Rough figures, taken from calculations and perturbed at random

Calculations on the S-Ta pair (S<sub>O</sub>–Ta<sub>Hf</sub>) in monoclinic HfO<sub>2</sub> with approximate HSE06 (remark: a level of S_O–Ta_Hf may be missing) yield a (3+/+) thermodynamic transition level above the valence band edge of 1.32 eV.
Calculations on the B-Be pair (B<sub>Ga</sub>–Be<sub>Ga</sub>) in GaN with approximate HSE06 yield a pairing energy for neutral defects (isolated defects minus complex) of 0.02 eV.